Estimated by a model fitted to DFT

We ran estimated r²SCAN+rVV10 on a film of Re (0001) on WO₃ (−101) (remark: this method failed a lab check: a work of adhesion's change between two substrates) and found that its work of separation is 1.01 J/m2. We ran estimated r²SCAN+rVV10 on orthorhombic YGe (001) on hexagonal HfB₂ (11-20) and found that its work of separation is 2.76 J/m2. We ran estimated r²SCAN+rVV10 on Cu(111) on Al2SiO5(101) (andalusite structure) (remark: this method failed a lab check: a work of adhesion's change between two substrates) and found that its work of separation is 0.88 J/m2. We ran estimated r²SCAN+rVV10 on orthorhombic Ca₂Ge (011) on tetragonal Ba₂HfS₄ (001) and found that its work of separation is 0.85 J/m2. When rhombohedral Ba₃Nb₂O₈ (01-12) on orthorhombic CsO (011) is calculated with estimated r²SCAN+rVV10, the work of separation is 0.37 J/m2. We ran estimated r²SCAN+rVV10 on hexagonal NbSe₂ (0001) on hexagonal Dy (10-10) and found that its work of separation is 2.39 J/m2. We ran estimated r²SCAN+rVV10 on rhombohedral MoB₂ (10-11) on fcc Au (110) and found that its work of separation is 3.03 J/m2. When hexagonal Ru (0001) on trigonal CaMg₂Bi₂ (10-11) is calculated with estimated r²SCAN+rVV10 (remark: this method failed a lab check: work of separation), the work of separation is 1.67 J/m2.